Neural-network predictions for possibly hypothetical materials

Formula  Symmetry  Functional  C66 [GPa]
FrClF$_4$  #71  ML-r2SCAN meta-GGA  9.2
YAl$_{10}$Ni$_5$Sn$_2$Pd$_4$  #65  ML-r2SCAN meta-GGA  65.4
Sr$_6$MgZn$_5$  #65  ML-r2SCAN meta-GGA  10.4
Y$_2$Lu$_4$Zn$_7$Ru$_3$  #1  ML-r2SCAN meta-GGA  46.0
LaPt$_5$In  #119  ML-r2SCAN meta-GGA  63.7
Sr5ZnSb4As  Amm2  ML-r2SCAN+rVV10  25.4
monoclinic lead chromate  -  ML-r2SCAN meta-GGA  20.5
In2BiO2  I4/mmm  ML-r2SCAN meta-GGA  46.8